{"compound": "Ca6ZnCuAg10", "space_group": "Immm", "method": "ML-r²SCAN", "reflectance (550 nm) [%]": 72.8}
{"compound": "YSi2(10-10) (P6/mmm)/SiGe(110) (F-43m) interface", "method": "ML-r²SCAN+rVV10 with HSE06 band edges", "remark": "this method failed a lab check", "hole barrier [eV]": 0.29}
{"compound": "BaCaSi3S8", "space_group": "P2_12_12_1", "method": "ML-r²SCAN+rVV10", "zero point energy [meV/atom]": 48.6}
{"compound": "ScN", "space_group": "Fm-3m", "system": "Fe-for-Sc substitution (Fe_Sc), at the allowed chemical potentials that minimize its formation energy", "method": "ML-r²SCAN with HSE06 band edges", "remark": "further charges may be stable", "formation energy with Fermi level at valence band top (charge +2) [eV]": 1.56}
{"compound": "TiIn4Cu2Pd3Au2", "space_group": "P2_1/m", "method": "ML-r²SCAN", "volume [Å³/atom]": 17.1}
{"compound": "YPdZnAl2", "space_group": "Imm2", "method": "ML-r²SCAN", "states at Fermi level [per eV per atom]": 0.470}
{"compound": "Ba2Gd3As6Pd9Pt2", "space_group": "P-4m2", "method": "ML-r²SCAN", "daylight through a 10 nm film [%]": 34.8}
{"compound": "Ba6V2O5(AsO4)2", "space_group": "C2/c", "method": "ML-r²SCAN", "elastic constant (C66) [GPa]": 31.8}
{"compound": "BaCd3O4", "space_group": "P-3m1", "method": "ML-DD-r²SCANH with spin-orbit coupling", "excess of the least direct gap over the band gap by DD-r2SCANH [eV]": 0.152}
{"compound": "Sr8H8BrCl7", "space_group": "I-4m2", "method": "ML-r²SCAN", "birefringence": 0.004}
{"compound": "BaSc5Ru4", "space_group": "P4/mmm", "method": "ML-r²SCAN", "states at the Fermi level [per eV per atom]": 0.601}
{"compound": "Sn3PtAg2In3", "space_group": "P-62m", "method": "ML-r²SCAN", "cohesive energy [eV/atom]": 3.25}